Machine-learning estimates, not calculations

monoclinic ZrO2 [P21/c], nearest-neighbor pair of a Li atom at an interstitial site and a V_O vacancy / ML-HSE06 (remark: shallow levels aren't counted) / CBM-referenced depth of ε(+3/+1): 1.76 eV
wurtzite AlN [P63mc], single Mn interstitial as a nearest neighbour of Sn at a site normally held by Al / ML-predicted HSE06 / binding energy for Sn_Al(+1) + Mn_i(+2) → Sn_Al–Mn_i(+3): -1.15 eV
HfZrO4 [Pc], tungsten at a zirconium site beside copper substituting for hafnium, an ordered alloy / estimated HSE06 / neutral complex dissociation energy: 5.1 eV
bulk hexagonal BN, complex of In in place of one B atom and P on the N site / surrogate HSE06 / pair binding energy at total charge 0: 0.45 eV
fluorite-type NiSi2, substitutional Pd on the Si sublattice diffusing with a Si vacancy / estimated r2SCAN / diffusion barrier: 1.69 eV
α-Al2O3, nearest-neighbor pair of Te at an O site and Ga substituting for O / ML-HSE06 (remark: shallow levels aren't counted) / distance of the +1/0 level below the conduction band: 4.22 eV
rutile GeO2, La on the Ge sublattice and the Sn-on-Ge substitution side by side / ML-HSE06 (remark: shallow levels aren't counted) / E(+1/0) − E_VBM: 0.49 eV
4H-SiC, B on C's site next to Bi on Si's site / ML-estimated HSE06 / E_B (neutral): 3.13 eV
elemental silicon, vanadium interstitial next to Al on a lattice site / surrogate HSE06 / binding energy (positive if they attract) (Al_Si(-1) + vanadium_i(+2) + h⁺ → Al_Si–vanadium_i(+2)): 1.19 eV
cuprite Cu2O, I in place of one O atom paired with interstitial Na / surrogate HSE06 (remark: shallow levels aren't counted) / energy of the +2/0 transition below the conduction band bottom: 1.12 eV
2H-MoS2 [P63/mmc], Y_Mo-Zr_Mo pair / ML-predicted HSE06 (remark: shallow levels aren't counted) / location of ε(-3/-4) above the valence band edge: 1.35 eV
o-HfO2 [Pca21], Al_Hf-Li_Hf complex / ML-predicted HSE06 / binding energy (positive if they attract) (Fermi level at mid-gap): -0.11 eV
wurtzite GaN, Ag_Ga-W_Ga pair / ML-predicted HSE06 (remark: shallow levels aren't counted) / +2/+1 transition level relative to the CBM (downward): 2.57 eV
diamond-cubic Ge [Fd-3m], interstitial N paired with one C atom in place of a host Ge atom at nearest-neighbour distance / ML-predicted HSE06 / binding energy when E_F lies at the valence band's top: 0.94 eV
α-quartz SiO2, Li on Si's site next to interstitial C / ML-HSE06 (remark: shallow levels aren't counted) / transition level for +2/+1 relative to the VBM: 0.82 eV
zircon, ZrSiO4, interstitial chromium beside a sodium atom occupying a silicon site / estimated HSE06 / reaction energy gain for Na_Si(-3) + Cr_i(+1) → Na_Si–Cr_i(-2): 1.95 eV